Surrogate-model predictions

[estimated HSE06] monoclinic ZrO₂ (No. 14), O–Sr complex (Oᵢ–Sr_{Zr}): binding energy of the complex (positive = bound) for Sr_{Zr}⁻² + Oᵢ⁻² ⇌ (Sr_{Zr}–Oᵢ)⁻⁴ = -0.13 eV
[estimated HSE06] bixbyite In2O3 (Ia-3), interstitial H next to interstitial Na: binding energy of the complex (positive = bound) for neutral pair from neutral constituents = -0.21 eV
[ML-estimated HSE06] α-SnO (P4/nmm), Ta on Sn's site next to a vacancy of O: binding energy of the complex (positive = bound) for neutral pair from neutral constituents = 0.02 eV
[surrogate HSE06] wurtzite AlN (No. 186), Sb–Hf complex (SbAl–HfAl): binding energy of the complex (positive = bound) for Fermi energy at mid-gap = -1.04 eV
[estimated HSE06] diamond cubic Si (No. 227), Cu–Be complex (Cuᵢ–Beᵢ): binding energy of the complex (positive = bound) for Beᵢ⁰ + Cuᵢ⁺¹ ⇌ (Beᵢ–Cuᵢ)⁺¹ = 0.61 eV
[ML-estimated HSE06] 4H-SiC, Se–As complex (SeC–AsSi): binding energy of the complex (positive = bound) for neutral pair from neutral constituents = 0.8 eV
[ML-HSE06] beta-Ga₂O₃, Na–F complex (NaGa–FO): binding energy of the complex (positive = bound) for Fermi energy at mid-gap = 1.59 eV
[surrogate HSE06] 2H-WSe₂, Se–Be complex (Seᵢ–Beᵢ): binding energy of the complex (positive = bound) for Beᵢ⁰ + Seᵢ⁰ ⇌ (Beᵢ–Seᵢ)⁰ = 0.53 eV
[ML-HSE06] rutile GeO2 (P42/mnm), Al on Ge's site next to Mn on Ge's site: binding energy of the complex (positive = bound) for Fermi energy at mid-gap = 0.11 eV
[ML-estimated HSE06] zinc blende GaAs (No. 216), Li–Li complex (Liᵢ–Liᵢ): binding energy of the complex (positive = bound) for Liᵢ⁺¹ + Liᵢ⁺¹ + 2 e⁻ ⇌ (Liᵢ–Liᵢ)⁰ = -0.12 eV
[ML-estimated HSE06] 2H-MoS2 (P63/mmc), Nb on Mo's site next to Ta on Mo's site: binding energy of the complex (positive = bound) for Nb_{Mo}⁻¹ + Ta_{Mo}⁻¹ ⇌ (Nb_{Mo}–Ta_{Mo})⁻² = -0.58 eV
[ML-HSE06] HfO2 (Pca21), In on Hf's site next to Si on Hf's site: binding energy of the complex (positive = bound) for In_{Hf}⁻¹ + Si_{Hf}⁰ ⇌ (In_{Hf}–Si_{Hf})⁻¹ = 0.33 eV